Surrogate-model predictions

| Formula | Method | Work of separation [J/m²] |
|---|---|---|
| film of cubic germanium(100) on monoclinic lead sesquioxide (10$\bar{1}$) | ML-r²SCAN+rVV10 | 1.9 |
| P-3m1 SiTe2(0001) on Pm-3m VRh3(100) | ML-r²SCAN+rVV10 | 2.8 |
| Pmn21 AgCd2GaS4(110) on Pmn21 Cu2MgSiSe4(110) | ML-r²SCAN+rVV10 | 0.8 |
| film of A15 Nb$_3$Au(111) on hexagonal samarium(0001) | ML-r²SCAN+rVV10 | 3.1 |